Surrogate-model predictions

| Crystal | Theory | Remark | Work of separation [J/m2] |
|---|---|---|---|
| Ce(111) coating on LaInO3(010) (orthorhombic perovskite type) | ML-r2SCAN+rVV10 | this method failed a lab check: a work of adhesion's change between two substrates | 3.8 |
| Re(0001) coating on Al2SiO5(001) (andalusite type) | ML-r2SCAN+rVV10 | this method failed a lab check: a work of adhesion's change between two substrates | 1.3 |
| tetragonal ZrO2(100)/CsN3(110) | ML-r2SCAN+rVV10 | - | 0.4 |
| bcc W(110)/GaSb(110) | ML-r2SCAN+rVV10 | this method failed a lab check: work of separation | 2.6 |
| Ni(001) coating on TaC(001) (rock salt type) | ML-r2SCAN+rVV10 | this method has passed no lab check, and failed one on pairs that react | 3.4 |
| Cmcm LaRh(001) on P63/mmc NiSb(10-11) | ML-r2SCAN+rVV10 | - | 2.4 |
| Ni(001) coating on HfSi(111) (FeB type) | ML-r2SCAN+rVV10 | this method has passed no lab check, and failed one on pairs that react | 4.5 |
| Sr2NI(0001)/TbVO4(100) | ML-r2SCAN+rVV10 | - | 0.2 |
| NbB(010)/MoP(0001) | ML-r2SCAN+rVV10 | - | 5.1 |
| Ti2AlN(0001)/tetragonal GeO2(101) | ML-r2SCAN+rVV10 | this method failed a lab check: work of separation | 5.6 |
| Zr3Al3C5(0001)/Dy(10-10) | ML-r2SCAN+rVV10 | - | 2.9 |
| Fm-3m Rb2PtCl6(100) on I-42d SiO2(001) | ML-r2SCAN+rVV10 | - | 1 |
| Ta2AlC(0001)/NdZn(100) | ML-r2SCAN+rVV10 | - | 3.6 |
| InGaSb2(100) [zincblende (110)]/CdTe(110) | ML-r2SCAN+rVV10 | - | 0.9 |
| Li(100)/TaGe2(10-10) | ML-r2SCAN+rVV10 | - | 2.2 |
| LiI(111)/hexagonal CdSe(0001)A | ML-r2SCAN+rVV10 | - | 0.8 |